Estimates for ideal, clean interfaces

formula; theory; remark; work of separation [J/m²]
film of tetragonal FeNi(001) on monoclinic Ti₈Se₃(001); surrogate r2SCAN+rVV10; -; 3.45
film of antifluorite Li₂O(111) on orthorhombic SrH₂(011); surrogate r2SCAN+rVV10; -; 0.4
film of tetragonal V₈N(100) on tetragonal LaCuOS(001); surrogate r2SCAN+rVV10; this method failed a lab check: work of separation; 2.8
film of monoclinic SrNb₂O₆(010) on cubic GaP(110); surrogate r2SCAN+rVV10; -; 0.49
Im-3m Mo(100) on F-43m SiC(100); surrogate r2SCAN+rVV10; this method failed a lab check: work of separation; 5.38
film of cubic BaSnO₃(110) on PbFCl-type LaSF(001); surrogate r2SCAN+rVV10; -; 1.1
film of hexagonal MgB₂(10-10) on α-Ti₂Se(110); surrogate r2SCAN+rVV10; -; 5.41
P6/mmm CoSn(0001) on C2/m ZnV2O6(10-1); surrogate r2SCAN+rVV10; this method failed a lab check: work of separation; 1.25